A fitted model's guesses for materials that may not exist (not calculations).

Formula & Space group & Theory & Estimated lowest direct energy gap with spin–orbit effects [eV] \\
\hline
tetragonal As4 F2 O1 Sr8 & I4/mmm & ML-r²SCAN+rVV10 & 1.44 \\
trigonal Pt3 S6 Sn1 Tl2 & P$\bar{3}$m1 & ML-r²SCAN & 1.33 \\
trigonal Cl5 Hg1 La2 Rb1 S2 & P$\bar{3}$1m & ML-r²SCAN+rVV10 & 3.21 \\
LaMnInS3 & Pnma & ML-HSE06 & 1.94 \\
orthorhombic ordered RbCl$_{0.75}$Br$_{0.25}$ & Pmn2$_{1}$ & ML-r²SCAN+rVV10 & 5.07 \\
monoclinic Cr4 Li1 O14 Tl3 & C2/c & ML-HSE06 & 3.17 \\
hexagonal I1 K1 O6 P4 & P6/mmm & ML-HSE06 & 4.51 \\
orthorhombic Br4 Cs3 I8 Tl1 & Pnma & ML-r²SCAN+rVV10 & 1.38 \\
monoclinic Al1 Ca1 Ge1 N1 Sr1 & P2$_{1}$/m & ML-GW (G0W0@HSE06) & 1.31 \\
cubic Cl7 Cs2 P1 & Fm$\bar{3}$m & ML-r²SCAN+rVV10 & 1.16 \\
Ra(OH)I & Pnma & ML-HSE06 & 4.82 \\
Hf2Zr2TiSn2O11 & R-3 & ML-HSE06 & 2.41 \\